Estimates for ideal, clean interfaces

ML-estimated r²SCAN+rVV10 gives PdSb₂(110) (Pa3̄) on a SnO₂(100) (P4₂/mnm) substrate (remark: this method failed a lab check: work of separation) a work of separation W_sep of 1.02 J/m2.